Machine-learning estimates, not calculations

Cu(111) deposited on Na2O(111) by estimated r²SCAN+rVV10 (remark: this method failed a lab check: work of separation) => interface separation energy 0.57 J/m²
Pnma GeSe(100) on P63/mmc MnTe(10-12) by estimated r²SCAN+rVV10 => interface separation energy 0.4 J/m²
LiI(111) deposited on In2Ge2O7(010) by estimated r²SCAN+rVV10 => interface separation energy 1.23 J/m²
Pm-3m TlBr(110) on C2/c Ta2O5(110) by estimated r²SCAN+rVV10 => interface separation energy 0.67 J/m²
P6/mmm YGa2(0001) on P63/mmc Mo2GaC(0001) by estimated r²SCAN+rVV10 => interface separation energy 3.75 J/m²
Ti(0001) on NiSi2(111) (fluorite structure) by estimated r²SCAN+rVV10 (remark: this method has passed no lab check, and failed one on pairs that react) => work of interfacial separation per unit area 3.97 J/m²
Pt2Si(101) deposited on Ge2As2Te5(0001) by estimated r²SCAN+rVV10 (remark: this method failed a lab check: work of separation) => interface separation energy 1.31 J/m²
Ti2O(0001) deposited on Cu2O(111) by estimated r²SCAN+rVV10 (remark: this method failed a lab check: work of separation) => interface separation energy 5.57 J/m²
Pm-3m LuMg(100) on I-42d CuBSe2(101) by estimated r²SCAN+rVV10 (remark: this method failed a lab check: work of separation) => interface separation energy 2.69 J/m²
ZrSiS(001) deposited on SmRh(100) by estimated r²SCAN+rVV10 => interface separation energy 2.51 J/m²
Ti4O5(100) deposited on Zn2V2O7(111) by estimated r²SCAN+rVV10 (remark: this method failed a lab check: work of separation) => interface separation energy 2.45 J/m²
hexagonal ZnS(10-10) deposited on SrZn2As2(0001) by estimated r²SCAN+rVV10 => interface separation energy 0.56 J/m²
I4/mmm VNi3(112) on Fm-3m Au(100) by estimated r²SCAN+rVV10 => interface separation energy 3.47 J/m²
Rh(111) deposited on Ca2Ga2O5(010) by estimated r²SCAN+rVV10 (remark: this method failed a lab check: work of separation) => interface separation energy 1.76 J/m²
Pt(110) deposited on In4Te3(010) by estimated r²SCAN+rVV10 (remark: this method failed a lab check: work of separation) => interface separation energy 1.87 J/m²
Cr2AlC(0001) deposited on Ni3S2(21-31) by estimated r²SCAN+rVV10 => interface separation energy 3.16 J/m²